# Machine-learning estimates for materials that may not exist

When Al6 Cl26 Pb5 Se4 Sn3 (P2/c) is calculated with ML-r2SCAN+rVV10 and HSE06, the optical permittivity ε_opt is 3.69. When Mo1 N3 Y1 (Cmcm) is calculated with ML-HSE, the optical permittivity ε_opt is 7.77. We ran ML-r2SCAN and HSE06 on F5 Ir1 Na1 (C2/c) and found that its optical permittivity ε_opt is 2.28. We ran ML-r²SCAN on Al1 Ca1 N4 Nb1 Zn1 (Pc) and found that its electronic contribution to the dielectric constant from r2SCAN is 5.57. We ran ML-r2SCAN+U and HSE06 on Ga2 O9 Sr3 Ti1 (I212121) and found that its optical permittivity ε_opt is 4.28. When Ag1 Al1 Hg2 Te4 (I-42m) is calculated with ML-r²SCAN, the optical permittivity ε_opt is 10.6. We ran ML-r²SCAN on ordered Mg0.5Cd0.5S (P212121) and found that its optical permittivity ε_opt is 4.52. We ran ML-r2SCAN+U and HSE06 on Fe1 Ni2 O3 (C2/c) and found that its optical permittivity ε_opt is 5.43. When As16 Ga14 Mn1 Sn1 (Cmc21) is calculated with ML-r²SCAN, the optical permittivity ε_opt is 12.1. We ran ML-r2SCAN+U and HSE06 on Ba9 O30 Sn11 (P1) and found that its optical permittivity ε_opt is 4.32. We ran ML-r²SCAN on Ag2CdTiS4 (Pmn21) and found that its electronic contribution to the dielectric constant from r2SCAN is 7.12. When K6InTe4Cl (Fdd2) is calculated with ML-r²SCAN, the electronic contribution to the dielectric constant from r2SCAN is 3.81. When H2 Rb1 S2 Tl1 (P2/m) is calculated with ML-HSE, the optical permittivity ε_opt is 4.04. When As1 O5 Pb1 Tl3 (Cm) is calculated with ML-HSE, the optical permittivity ε_opt is 5.38. When Ge3 S2 Si1 Te6 Zn3 (P3m1) is calculated with ML-r²SCAN, the electronic contribution to the dielectric constant from r2SCAN is 15.2. We ran ML-r²SCAN on Y2Sn3S7 (P21/m) and found that its electronic contribution to the dielectric constant from r2SCAN is 8.9. When O5 Tl4 W1 (I4) is calculated with ML-r²SCAN, the optical permittivity ε_opt is 6.71. When FeV2O6 (C2/m) is calculated with ML-HSE, the optical permittivity ε_opt is 5.21. When Al1 Ga1 Se4 Sr1 (P4/nbm) is calculated with ML-HSE, the optical permittivity ε_opt is 5.33. We ran ML-HSE on Ba3 Na2 O8 Si2 (P21/m) and found that its optical permittivity ε_opt is 2.90. When Ba2Si2Te (Fd-3m) is calculated with ML-r2SCAN and r2SCAN+rVV10, the optical permittivity ε_opt is 7.20. When Ni7CaPb6Ti2O24 (R32) is calculated with ML-r²SCAN, the electronic contribution to the dielectric constant from r2SCAN is 6.29. We ran ML-r²SCAN on N3 Na1 (I4/mcm) and found that its electronic contribution to the dielectric constant from r2SCAN is 2.55. When Ba3ZnTi4O12 (Im-3m) is calculated with ML-HSE, the optical permittivity ε_opt is 5.47.